Estimates, from a fitted model

# ML-estimated lattice constant a [Å]; ML-estimated shear modulus [GPa]; ML-estimated thermal conductivity λ [W/(m K)]
LiNdTe2O8 (space group I4_1/a, no. 88) | 5.767, 44.8, 2.9
SmSnBiTe4 (space group R-3m) | 4.615, 19.8, 0.60
NaGd0.8La0.2F4 (space group P-6, no. 174) | 6.53, 31.2, 2.9
Ni4Ga4Ca3 (space group I-43m, no. 217) | 7.69, 35.9, 12
FeZnAsO (space group P4/nmm, no. 129) | 3.694, 39.1, 4.6
F3PbRb (space group Pm-3m) | 4.876, 14.6, 1.2
Cs2MgCl4(H2O)2 (space group P42/mnm) | 9.27, 8.2, 0.70
CuFe3Sm (space group I4mm, no. 107) | 5.291, 43.5, 12